Machine-learning estimates, not calculations

surrogate HSE06 predicts that the I_O-W_Hf pair in monoclinic HfO2 (P21/c) has a charge-conserving binding energy for I_O(+1) + W_Hf(+1) → I_O–W_Hf(+2) of 0.23 eV.